formula	symmetry	theory	cohesive energy (E_coh) [eV atom⁻¹]
Ca5Er4Mg6In10	P4/nmm	ML-DFT (r2SCAN)	2.94
K3Na3Ta2S8	P3	ML-DFT (r2SCAN)	4.19
Rb3Ag3P2	R-3m	ML-r²SCAN+rVV10	2.80
V5Ru6Pd	Cmmm	ML-DFT (r2SCAN)	5.69